Machine-learning estimates, not calculations

2H-MoS2 (space group P63/mmc), extra, interstitial hydrogen atom next to a potassium interstitial by estimated HSE06 -> pair binding energy at total charge 0 0.78 eV
InGaZnO4 (space group P2/m), Ti replacing a Zn atom paired with a K atom at an interstitial site, an ordered alloy by ML-estimated HSE06 -> binding energy evaluated at mid-gap -0.66 eV
low quartz (SiO2), interstitial Cr next to interstitial F by ML-HSE06 -> association energy for Cr_i(+2) + F_i(-1) → Cr_i–F_i(+1) 3.08 eV
3C-SiC (space group F-43m), Cl on Si's site next to Sb on Si's site by estimated HSE06 -> binding energy for Cl_Si(0) + Sb_Si(+1) → Cl_Si–Sb_Si(+1) 0.35 eV
wurtzite GaN, O on N's site next to interstitial Fe by surrogate HSE06 -> binding energy with pair and constituents neutral 0.14 eV
zinc-blende GaAs (space group F-43m), iron at a gallium site paired with phosphorus in place of one arsenic atom by surrogate HSE06 -> pair binding energy for a Fermi level at the conduction band's bottom 0.15 eV
monoclinic HfO2 (space group P21/c), Ca-on-Hf substitution immediately neighbouring an extra C atom between lattice sites by ML-predicted HSE06 -> reaction energy gain for Ca_Hf(-2) + C_i(-1) → Ca_Hf–C_i(-3) 0.03 eV
zinc-blende GaP, first-neighbour pair formed by the Mn_i defect and Ta occupying one Ga site by estimated HSE06 -> binding energy when E_F lies at the valence band's top -0.99 eV
zinc-blende InP, Sn substituting for In with a single Ni interstitial as its nearest neighbour by surrogate HSE06 -> neutral-state association energy 0.07 eV
HfSiO4 (space group I41/amd), La substituting for Si paired with Sn substituting for Si by ML-estimated HSE06 -> binding energy of the +2 complex 0.13 eV
zircon, ZrSiO4, first-neighbour pair formed by La substituting for Zr and substitutional Hf on the Si site by ML-HSE06 -> binding energy at E_F = the valence band's top 0.01 eV
zinc-blende CdTe, K_Cd-Mg_Cd complex by estimated HSE06 -> complex binding energy, K_Cd(-1) + Mg_Cd(0) → K_Cd–Mg_Cd(-1) 0.06 eV
Si-I, complex of Au in place of one Si atom and a N atom at an interstitial site by estimated HSE06 -> Fermi-level-dependent binding energy at the valence band's top 0.91 eV
HfZrO4 (space group Pc), nearest-neighbor pair of substitutional Na on the Hf sublattice and an As_Hf substitution, an ordered alloy by estimated HSE06 -> complex binding energy for total charge -6 -0.87 eV
β-Ga2O3 (space group C2/m), complex of interstitial C and a single Co interstitial at nearest-neighbour separation by ML-estimated HSE06 -> energy lowering upon pairing, C_i(+2) + Co_i(+2) → C_i–Co_i(+4) -1.31 eV
β-Si3N4 (space group P63/m), S in place of one N atom paired with Ti on the Si site by ML-HSE06 -> fixed-charge binding energy (q = -2) 0.43 eV
litharge-type SnO, Cu atom at an interstitial site beside Be in place of one Sn atom by ML-predicted HSE06 -> fixed-charge binding energy for Be_Sn(-2) + Cu_i(+1) → Be_Sn–Cu_i(-1) 1.11 eV
bixbyite Y2O3, nearest-neighbor pair of a vacancy on the O site and Zn substituting for Y by ML-predicted HSE06 -> E_B (neutral) 4.13 eV
diamond-cubic Ge, nearest-neighbour pair of the Zn-on-Ge substitution and an interstitial O atom by ML-HSE06 -> binding energy in the neutral charge state 0.21 eV
wurtzite AlN (space group P63mc), nearest-neighbour configuration of the Al interstitial and S on the N sublattice by ML-predicted HSE06 -> energy released by the reaction S_N(+1) + Al_i(0) → S_N–Al_i(+1) 0.47 eV
zinc-blende ZnSe, N on Se's site next to interstitial F by ML-predicted HSE06 -> pair binding energy for a Fermi level at mid-gap -0.31 eV
rhombohedral LaAlO3 (space group R-3c), nearest-neighbor pair of substitutional Y on the Al sublattice and Ca in place of one La atom by ML-estimated HSE06 -> binding energy (positive if they attract) (Ca_La(0) + Y_Al(+1) → Ca_La–Y_Al(+1)) 0.59 eV
zinc-blende SiGe (space group F-43m), one Zn atom in place of a host Ge atom directly beside a single P atom replacing Si, an ordered alloy by ML-HSE06 -> binding energy with pair and constituents neutral 2.13 eV
α-Al2O3, Li replacing an Al atom beside Cl on the O site by surrogate HSE06 -> binding energy when E_F lies at the valence band's top 1.18 eV
anatase TiO2, Re substituting for Ti beside B at a Ti site by ML-predicted HSE06 -> energy lowering upon pairing, B_Ti(+1) + Re_Ti(+3) → B_Ti–Re_Ti(+4) 0.14 eV
C (space group Fd-3m), Ga on C's site next to vanadium (V, which isn't a vacancy) on C's site by estimated HSE -> E_bind for neutral defects (isolated defects minus complex) 2.95 eV
wurtzite ZnO (space group P63mc), nearest-neighbour pair of a single Ge atom replacing Zn and Ta on the Zn sublattice by surrogate HSE06 -> binding energy of the neutral pair 0.41 eV
cubic boron nitride, fluorine substitutional on nitrogen paired with a vanadium interstitial by ML-estimated HSE06 -> binding energy (positive if they attract) (F_N(-1) + vanadium_i(-1) → F_N–vanadium_i(-2)) 3.26 eV
rock-salt MgO, extra H atom between lattice sites and the Fe_i defect on neighbouring sites by estimated HSE06 -> binding energy (attraction positive) for Fe_i(+2) + H_i(+1) → Fe_i–H_i(+3) -0.56 eV
2H-WS2, Si on the W sublattice next to a single Cu interstitial by ML-predicted HSE06 -> neutral binding energy 1.87 eV
cubic BAs (space group F-43m), nearest-neighbour pair of P on the B sublattice and Ge on the B sublattice by ML-estimated HSE06 -> binding energy with pair and constituents neutral 0.08 eV
hexagonal La2O3, substitutional Cl on the O sublattice next to a N atom occupying an O site by ML-estimated HSE06 -> binding energy (positive if they attract) (Fermi level at the conduction band's bottom) 0.1 eV